Estimates for ideal, clean interfaces

## Cmcm CrB(010) on Pa-3 MgSe2(100)
ML-r2SCAN+rVV10 results
remark: this method failed a lab check: work of separation
work of interfacial separation: 2.39 J m⁻²

## P63/mmc Ti(10-11) on Cmcm LaRh(010)
ML-r2SCAN+rVV10 results
work of interfacial separation: 2.81 J m⁻²

## Hf(0001) on rock salt-structured MgO(110)
ML-r2SCAN+rVV10 results
remark: this method failed a lab check: a work of adhesion's change between two substrates
work of separation (WoS): 2.3 J m⁻²

## Immm Ti3B4(001) on Pnma PdSi(011)
ML-r2SCAN+rVV10 results
work of interfacial separation: 3.29 J m⁻²

## Ga(010) on Al2O3(11−20) (corundum type)
ML-r2SCAN+rVV10 results
remark: this method failed a lab check: a work of adhesion's change between two substrates
work of separation (WoS): 0.95 J m⁻²

## Pm-3m TmTl(111) on F-43m InSb(111)A
ML-r2SCAN+rVV10 results
remark: this method failed a lab check: work of separation
work of interfacial separation: 1.8 J m⁻²

## P4/mcc TaTe4(100) on Fd-3m LaPt2(111)
ML-r2SCAN+rVV10 results
work of interfacial separation: 2.62 J m⁻²

## I4/m Nb5Te4(110) on Pm-3m TmTl(100)
ML-r2SCAN+rVV10 results
work of interfacial separation: 1.8 J m⁻²

## Fm-3m Ir(111) on Pm-3n Mo3Si(111)
ML-r2SCAN+rVV10 results
work of interfacial separation: 5.34 J m⁻²

## Fm-3m AgBr(100) on I-42d CuAlTe2(001)
ML-r2SCAN+rVV10 results
work of interfacial separation: 0.37 J m⁻²

## P21/m V2O5(001) on Fm-3m Li2S(111)
ML-r2SCAN+rVV10 results
work of interfacial separation: 0.54 J m⁻²

## Pnma Fe3C(010) on Immm Nb3B4(001)
ML-r2SCAN+rVV10 results
work of interfacial separation: 4.33 J m⁻²

## Fd-3m TiW(100) [bcc (100)] on I4/mmm WSi2(001)
ML-r2SCAN+rVV10 results
work of interfacial separation: 5.42 J m⁻²

## Fd-3m PrPt2(100) on F-43m ZnSe(110)
ML-r2SCAN+rVV10 results
remark: this method failed a lab check: work of separation
work of interfacial separation: 1.61 J m⁻²

## P63/mmc La(0001) on R-3 MgTiO3(0001)
ML-r2SCAN+rVV10 results
remark: this method failed a lab check: work of separation
work of interfacial separation: 1.68 J m⁻²

## P-3m1 Ti2O(0001) on Fm-3m ThN(100)
ML-r2SCAN+rVV10 results
work of interfacial separation: 2.91 J m⁻²

## P4/nmm PbClF(001) on Fd-3m ZnCr2O4(100)
ML-r2SCAN+rVV10 results
work of interfacial separation: 1.06 J m⁻²

## Fm-3m LaTe(100) on F-43m SiC(100)
ML-r2SCAN+rVV10 results
remark: this method failed a lab check: work of separation
work of interfacial separation: 3.58 J m⁻²

## Al3Sc(111) on zircon-structured HfSiO4(100)
ML-r2SCAN+rVV10 results
remark: this method failed a lab check: a work of adhesion's change between two substrates
work of separation (WoS): 0.98 J m⁻²

## Pm-3m Ni3Si(110) on Pm-3n V3Sb(110)
ML-r2SCAN+rVV10 results
work of interfacial separation: 6.29 J m⁻²

## Pm-3m HoTl(110) on P-3m1 HfSe2(0001)
ML-r2SCAN+rVV10 results
remark: this method failed a lab check: work of separation
work of interfacial separation: 1.07 J m⁻²

## Pm-3m HoRh(111) on Pm-3m TiRu(111)
ML-r2SCAN+rVV10 results
work of interfacial separation: 4.05 J m⁻²

## P42/mnm MgF2(100) on F-43m LiZnN(100)
ML-r2SCAN+rVV10 results
work of interfacial separation: 0.48 J m⁻²

## P63/mmc NiSb(10-11) on Fm-3m YH2(111)
ML-r2SCAN+rVV10 results
work of interfacial separation: 1.98 J m⁻²